{"compound": "NaNbS2", "space_group": "P63/mmc", "system": "at 300 K", "method": "ML-r2SCAN", "median phonon MFP for thermal transport [nm]": 33}
{"compound": "tetragonal NiCoMnF6", "space_group": "#102", "system": "at 300 K", "method": "ML-r2SCAN+U", "median phonon MFP for thermal transport [nm]": 18}
{"compound": "monoclinic CsCaPO4", "space_group": "#6", "system": "at 300 K", "method": "ML-r2SCAN", "median phonon MFP for thermal transport [nm]": 5}
{"compound": "BaEuCu2Se2F2", "space_group": "P4mm", "system": "at 300 K", "method": "ML-r2SCAN", "median phonon MFP for thermal transport [nm]": 8}
{"compound": "monoclinic Cs3CrO4", "space_group": "#5", "system": "at 300 K", "method": "ML-r2SCAN+U+rVV10", "median phonon MFP for thermal transport [nm]": 10}
{"compound": "tetragonal DyBiO2Te", "space_group": "#107", "system": "at 300 K", "method": "ML-r2SCAN", "median phonon MFP for thermal transport [nm]": 5}
{"compound": "monoclinic GeSnTe3", "space_group": "#14", "system": "at 300 K", "method": "ML-r2SCAN+rVV10", "median phonon MFP for thermal transport [nm]": 14}
{"compound": "Y2GeO5", "space_group": "P21/c", "system": "at 300 K", "method": "ML-r2SCAN", "median phonon MFP for thermal transport [nm]": 26}
{"compound": "orthorhombic LiLa(OH)4", "space_group": "#61", "system": "at 300 K", "method": "ML-r2SCAN", "median phonon MFP for thermal transport [nm]": 19}
{"compound": "orthorhombic ZnSiSn3Te2O13", "space_group": "#32", "system": "at 300 K", "method": "ML-r2SCAN", "median phonon MFP for thermal transport [nm]": 28}
{"compound": "BaRuF6", "space_group": "C2/c", "system": "at 300 K", "method": "ML-r2SCAN+rVV10", "median phonon MFP for thermal transport [nm]": 10}
{"compound": "tetragonal GdOCl", "space_group": "#129", "system": "at 300 K", "method": "ML-r2SCAN+rVV10", "median phonon MFP for thermal transport [nm]": 11}
{"compound": "tetragonal TiMoCo2Ge2", "space_group": "#122", "system": "at 300 K", "method": "ML-r2SCAN+rVV10", "median phonon MFP for thermal transport [nm]": 58}
{"compound": "trigonal Ba2Ca2H3Cl5", "space_group": "#164", "system": "at 300 K", "method": "ML-r2SCAN", "median phonon MFP for thermal transport [nm]": 13}
{"compound": "cubic Ba2ScSbO6", "space_group": "#225", "system": "at 300 K", "method": "ML-r2SCAN", "median phonon MFP for thermal transport [nm]": 47}
{"compound": "La2CoMoO6", "space_group": "P-1", "system": "at 300 K", "method": "ML-r2SCAN+U", "median phonon MFP for thermal transport [nm]": 23}
{"compound": "tetragonal CsPr2NbO6", "space_group": "#123", "system": "at 300 K", "method": "ML-r2SCAN", "median phonon MFP for thermal transport [nm]": 18}
{"compound": "tetragonal ordered MnTl2Sn0.125Ge0.875Te4", "space_group": "#121", "system": "at 300 K", "method": "ML-r2SCAN+rVV10", "median phonon MFP for thermal transport [nm]": 8}
{"compound": "trigonal ScMn2O5", "space_group": "#156", "system": "at 300 K", "method": "ML-r2SCAN+U", "median phonon MFP for thermal transport [nm]": 45}
{"compound": "TbAsS4", "space_group": "I41/acd", "system": "at 300 K", "method": "ML-r2SCAN", "median phonon MFP for thermal transport [nm]": 49}
{"compound": "monoclinic CdGeSbP", "space_group": "#9", "system": "at 300 K", "method": "ML-r2SCAN+rVV10", "median phonon MFP for thermal transport [nm]": 193}
{"compound": "tetragonal Ba5Zn15Se16", "space_group": "#121", "system": "at 300 K", "method": "ML-r2SCAN", "median phonon MFP for thermal transport [nm]": 28}
{"compound": "HgZnTi2O6", "space_group": "Pbca", "system": "at 300 K", "method": "ML-r2SCAN", "median phonon MFP for thermal transport [nm]": 14}
{"compound": "rhombohedral Ba3YBiS6", "space_group": "#167", "system": "at 300 K", "method": "ML-r2SCAN+rVV10", "median phonon MFP for thermal transport [nm]": 27}